amorphous Pt65Ta26Si9 oxide by ML-r2SCAN+rVV10 (remark: a learned potential made the glass) => Young's modulus of elasticity 76 GPa
Te-Se-P glass (44 at.% Se and 2 at.% P, balance Te) by ML-r2SCAN+rVV10 (remark: a learned potential made the glass) => Young's modulus of elasticity 16.7 GPa
B0.857C0.083N0.06:H glass (16 at.% H, mass density 2.464 g cm⁻³) by ML-r2SCAN+rVV10 (remark: a learned potential made the glass) => Young's modulus of elasticity 375 GPa
Si-Ge-Sb glass (43 at.% Ge and 10 at.% Sb, balance Si) by ML-r2SCAN+rVV10 (remark: a learned potential made the glass) => Young's modulus of elasticity 87 GPa
amorphous Zr64B33Si3 by ML-r²SCAN (remark: a learned potential made the glass; the modulus is about 15% above a fully relaxed glass's) => Young's modulus of elasticity 123 GPa
Ag-Ge-Te glass (21 at.% Ge and 16 at.% Te, balance Ag) by ML-r2SCAN+rVV10 (remark: a learned potential made the glass) => Young's modulus of elasticity 46.9 GPa
amorphous Al60Si22B14Sr4 oxide by ML-r2SCAN+rVV10 (remark: a learned potential made the glass) => Young's modulus of elasticity 100 GPa
zirconium hafnium titanium tantalum oxide glass (Hf/(Zr+Hf+Ti+Ta) = 0.21, Ti/(Zr+Hf+Ti+Ta) = 0.2, Ta/(Zr+Hf+Ti+Ta) = 0.19) by ML-r2SCAN+rVV10 (remark: a learned potential made the glass) => Young's modulus of elasticity 127 GPa
C:H glass (45 at.% H, mass density 2.168 g cm⁻³) by ML-r2SCAN+rVV10 (remark: a learned potential made the glass) => Young's modulus of elasticity 243 GPa
amorphous H34Si32N13O21 at 2.362 g/cm³ by ML-r2SCAN+rVV10 (remark: a learned potential made the glass) => Young's modulus of elasticity 85 GPa
amorphous Si37Al36Hf27 oxynitride with 21% N by ML-r2SCAN+rVV10 (remark: a learned potential made the glass) => Young's modulus of elasticity 137 GPa
amorphous Ge28P19Se53 by ML-r2SCAN+rVV10 (remark: a learned potential made the glass) => Young's modulus of elasticity 21.4 GPa
LaAlON glass (30.2 at.% La, 14.9 at.% Al, 29.7 at.% O and 25.3 at.% N) by ML-r2SCAN+rVV10 (remark: a learned potential made the glass) => Young's modulus of elasticity 86 GPa
zinc tin magnesium oxide glass (Sn/(Zn+Sn+Mg) = 0.22, Mg/(Zn+Sn+Mg) = 0.07) by ML-r2SCAN+rVV10 (remark: a learned potential made the glass) => Young's modulus of elasticity 106 GPa
amorphous Hf77Si17Al6 oxide by ML-r2SCAN+rVV10 (remark: a learned potential made the glass) => Young's modulus of elasticity 134 GPa
SiYCaON glass (21.9 at.% Si, 11.6 at.% Y, 9.4 at.% Ca, 30.3 at.% O and 26.8 at.% N) by ML-r2SCAN+rVV10 (remark: a learned potential made the glass) => Young's modulus of elasticity 117 GPa
S-Ag-Ge-Ga glass (26 at.% Ag, 12 at.% Ge and 10 at.% Ga, balance S) by ML-r2SCAN+rVV10 (remark: a learned potential made the glass) => Young's modulus of elasticity 38.0 GPa
amorphous Fe75Ta20Ti5 oxide by ML-r2SCAN+rVV10 (remark: a learned potential made the glass) => Young's modulus of elasticity 98 GPa
LaTaON glass (23.7 at.% La, 12.2 at.% Ta, 60.3 at.% O and 3.8 at.% N) by ML-r2SCAN+rVV10 (remark: a learned potential made the glass) => Young's modulus of elasticity 85 GPa
amorphous Ge9S82Te9 by ML-r2SCAN+rVV10 (remark: a learned potential made the glass) => Young's modulus of elasticity 11.5 GPa
S-Te-Ge-Sn glass (29 at.% Te, 24 at.% Ge and 3 at.% Sn, balance S) by ML-r2SCAN+rVV10 (remark: a learned potential made the glass) => Young's modulus of elasticity 18.8 GPa
amorphous P18Te82 by ML-r2SCAN+rVV10 (remark: a learned potential made the glass) => Young's modulus of elasticity 19.7 GPa
amorphous Ta53Sc47 by ML-r²SCAN (remark: a learned potential made the glass; the modulus is about 15% above a fully relaxed glass's) => Young's modulus of elasticity 78 GPa
silicon hafnium niobium oxide glass (Hf/(Si+Hf+Nb) = 0.36, Nb/(Si+Hf+Nb) = 0.12) by ML-r2SCAN+rVV10 (remark: a learned potential made the glass) => Young's modulus of elasticity 79 GPa
Se-Te-In glass (21 at.% Te and 11 at.% In, balance Se) by ML-r2SCAN+rVV10 (remark: a learned potential made the glass) => Young's modulus of elasticity 18.4 GPa
zinc tungsten oxide glass (W/(Zn+W) = 0.49) by ML-r2SCAN+rVV10 (remark: a learned potential made the glass) => Young's modulus of elasticity 49.7 GPa
amorphous B97Si3 oxynitride with 50% N by ML-r2SCAN+rVV10 (remark: a learned potential made the glass) => Young's modulus of elasticity 88 GPa
amorphous Co33Fe37Ta18Ni12 by ML-r²SCAN (remark: a learned potential made the glass; the modulus is about 15% above a fully relaxed glass's) => Young's modulus of elasticity 158 GPa
B-C-H-P glass (34 at.% C, 17 at.% H and 3 at.% P, balance B, mass density 2.004 g cm⁻³) by ML-r2SCAN+rVV10 (remark: a learned potential made the glass) => Young's modulus of elasticity 193 GPa
SiSrAlON glass (21.5 at.% Si, 16.2 at.% Sr, 6.1 at.% Al, 32 at.% O and 24.2 at.% N) by ML-r2SCAN+rVV10 (remark: a learned potential made the glass) => Young's modulus of elasticity 96 GPa
amorphous Al40Si40Ca20 oxynitride with 7% N by ML-r2SCAN+rVV10 (remark: a learned potential made the glass) => Young's modulus of elasticity 95 GPa
Fe-B-P glass (28 at.% B and 14 at.% P, balance Fe) by ML-r²SCAN (remark: a learned potential made the glass; the modulus is about 15% above a fully relaxed glass's) => Young's modulus of elasticity 191 GPa